Read every value below as a machine-learned estimate of what the stated method would give, not as a calculation or measurement. Some random noise has been added.

For the pair binding energy (energy of the isolated neutral defects minus that of the neutral pair) for an interstitial H atom immediately neighbouring the Ni_i defect in zinc-blende AlAs, the ML-HSE06 value is about 1.5 eV.
The best-site segregation energy (interface minus semiconductor interior) for one Pd atom in an interstitial position in the interfacial region of YZn3/Si(110) (remark: an idealized interface), according to ML-r2SCAN, is about -1.89 eV.
If ML-HSE06 is used for a complex of a single F interstitial and C at a site normally held by S at nearest-neighbour separation in bulk 2H-WS2 (remark: all defects neutral), the resulting defect-defect binding energy is about 3.0 eV.
[ML-HSE06] The neutral-pair binding energy for zircon, ZrSiO4 with the O vacancy sitting right next to Ba on the Zr sublattice is 7.6 eV.
Density functional theory with ML-r2SCAN puts the segregation energy (dopant energy at the best interface site minus that inside the semiconductor) for ScRh on Si(001) with Bi at a site normally held by Si at the interface (remark: an idealized interface) at -1.4 eV.
If you need the interface segregation energy (referenced to the dopant inside the semiconductor, negative if the best interface site attracts it) for the Cl_i defect at an interface site in the Mo/SiGe(110) stack (remark: an idealized interface), ML-r2SCAN gives -3.1 eV.
When Au(111)/Si-ended X1 oxyorthosilicate-type La2SiO5(010) with 8.9e14 atoms/cm² of S between film and substrate (remark: this method failed a lab check: a work of adhesion's change between two substrates) is treated with ML-r2SCAN+rVV10, the work of separation is 0.4 J/m².
For a single Mn atom replacing Ge as a nearest neighbour of substitutional As on the Si site in SiGe, the association energy (energy released on pairing, with all species neutral) at the ML-HSE06 level of theory is about 1.82 eV.
ML-r2SCAN work of separation after relaxation for NiAl(110) on Mo5Si3(101) (W5Si3 structure) with C impurities at 1.3e15 cm⁻² where the two meet (remark: not checked against measurements): 2.2 J/m².
According to ML-r2SCAN, the interface segregation energy (referenced to the dopant inside the semiconductor, negative if the best interface site attracts it) for the Ta interstitial at the amorphous La2O3/Ge(001) interface (remark: an idealized interface; a learned potential made the glass) equals -6.60 eV.
For a single P atom replacing Si sitting between the TiSe (relaxed from COD 1538229) film and the Si(001) surface (remark: an idealized interface), we find the ML-r2SCAN segregation energy (final minus initial energy as the dopant leaves the semiconductor interior for the best interface site) to be -1.9 eV.
Going by ML-HSE06, the interstitial trapping energy for the Sb3V cluster in Ge (Fd-3m) with an interstitial Zr atom attached (remark: all defects neutral) should be about 1.5 eV.
